At the ML-r2SCAN level, åkermanite-type Sr<sub>2</sub>FeSi<sub>2</sub>O<sub>7</sub> shows an E(lowest non-FM order) − E(FM) of -2 meV per magnetic atom.

According to ML-r²SCAN+U, triclinic MnCo<sub>7</sub>Cu<sub>3</sub>Bi<sub>7</sub>O<sub>25</sub> (space group P1, no. 1) has an E(lowest non-FM order) − E(FM) of -30 meV per magnetic atom.

According to ML-r²SCAN+U, monoclinic MoAl<sub>2</sub>O<sub>6</sub> (space group C2/c, no. 15) has an E(lowest non-FM order) − E(FM) of 0 meV per magnetic atom.

According to ML-r²SCAN+rVV10, hexagonal MnGe<sub>5</sub>Se<sub>12</sub> (space group P-62m, no. 189) has an E(lowest non-FM order) − E(FM) of -3 meV per magnetic atom.

According to ML-r2SCAN, orthorhombic Nb<sub>3</sub>FePW<sub>3</sub> (space group Pnma, no. 62) has an E(lowest non-FM order) − E(FM) of -28 meV per magnetic atom.

At the ML-r²SCAN+rVV10 level, tetragonal V<sub>5</sub>WMn<sub>4</sub> (space group P4/mmm, no. 123) shows an E(lowest non-FM order) − E(FM) of -356 meV per magnetic atom.

According to ML-r2SCAN, tetragonal Cu<sub>4</sub>CdGaIn<sub>2</sub>Te<sub>8</sub> (space group P-4, no. 81) has an E(lowest non-FM order) − E(FM) of -3 meV per magnetic atom.

According to ML-r2SCAN, tetragonal Hf<sub>7</sub>IrMg<sub>24</sub> (space group P4mm, no. 99) has an E(lowest non-FM order) − E(FM) of 0 meV per magnetic atom.